Formula & Symmetry & Case & Functional & Ionisation energy [eV] \\
\hline
Pt$_{2}$Se$_{4}$Zr & I4$_{1}$/a, no. 88 & (112) facet, from the bulk band edges & ML-r2SCAN+rVV10 & 5.46 \\
CuGaS$_{4}$Sn & I$\bar{4}$, no. 82 & (110) facet, from the bulk band edges & ML-r2SCAN meta-GGA & 5.97 \\
F$_{4}$LiRu & P2$_{1}$/c, no. 14 & (010) facet, from the bulk band edges & ML-HSE06 hybrid DFT & 7.60 \\
AlCsCl$_{3}$ & R-3m & (11-23) face, from the bulk band edges & ML-HSE06 hybrid DFT & 6.53 \\